Learned estimates of DFT results for real and hypothetical materials (not simulated directly):

Within ML-r²SCAN+rVV10, the (001) surface of CaAl2SnAs4 in I-42m (from the bulk band edges) is found to have an ionization energy of 5.10 eV.

Hf vacancy (Vac_Hf) diffusion in orthorhombic Hf2NiO6 in No. 60 (ion charge: 2, path: the easiest) was studied in ML-HSE06 on a learned potential's paths, where its migration barrier equals 2.52 eV.

Within ML-DFT-r2SCAN, the (100) surface of BaSnO3 in Pnma (from the bulk band edges) is found to have an ionization energy of 6.58 eV.

amorphous Sn40B33Zr27 oxide was studied in ML-r²SCAN with HSE06's shift (remark: a learned potential made the glass; this method failed a lab check), where its estimated Tauc gap equals 4.02 eV.

Within ML-DFT-r2SCAN, glassy MgH (atomic ratio Mg:H = 65:35, mass density 2.102 g cm⁻³) (remark: a learned potential made the glass) is found to have a static dielectric constant of 12.3.

Within ML-r²SCAN+rVV10, bilayer PtI2 (remark: this method failed a lab check) is found to have a work of separation of 0.313 J/m².

A neutral Ir vacancy in IrP4 in P21/c (Ir-rich) was studied in ML-DFT-r2SCAN, where its defect formation energy equals 3.66 eV.

monoclinic ReCs3N3 in No. 14 was studied in ML-DFT-HSE06, where its estimated band gap equals 2.23 eV.

Within ML-r²SCAN and r²SCAN+rVV10, monoclinic RhAsS4 in No. 12 is found to have an electronic permittivity of 11.2.

Within ML-DFT-HSE06, the (100) surface of SrSbF5 in Pbcm (from the bulk band edges) is found to have an ionization energy of 8.00 eV.

A Mg_Al center in triclinic VAlO4 in No. 2 was studied in ML-r²SCAN with HSE06 band edges (remark: further charges may be stable), where its transition level above valence band (0/-1) equals 1.15 eV.

The (11-20) surface of PaBr3 in P63/mcm was studied in ML-r²SCAN+rVV10, where its work function equals 4.00 eV.